Calculated results with some random noise added

[approximate HSE06 hybrid DFT] 4H-SiC, Mg_Si-C_i (remark: Mg_Si–C_i can rearrange into a lower defect): binding energy for (Mg_Si–C_i)^{0} formed from Mg_Si^{-1} + C_i^{+1} (energy released on pairing) = 2.44 eV
[approximate HSE06 hybrid DFT] m-HfO2, In_Hf-N_O: binding energy for (In_Hf–N_O)^{-2} formed from In_Hf^{-1} + N_O^{-1} (energy released on pairing) = -0.41 eV
[approximate HSE06 hybrid DFT] α-Al2O3, Cl_O-N_O: binding energy for (Cl_O–N_O)^{+1} formed from Cl_O^{+1} + N_O^{0} (energy released on pairing) = 0.51 eV
[approximate HSE06 hybrid DFT] GaN, Li_Ga-S_N: binding energy for EF at the VBM (energy released on pairing) = 1.32 eV